Predictions of a model fitted to DFT for materials that may not exist

CaMg2Cu in Cmcm by ML-r2SCAN → solar-weighted absorptance of an optically thick sample 25.1 %
GeTe2 (germanium ditelluride) in R3m by ML-r²SCAN+rVV10 → solar-weighted absorptance of an optically thick sample 46.3 %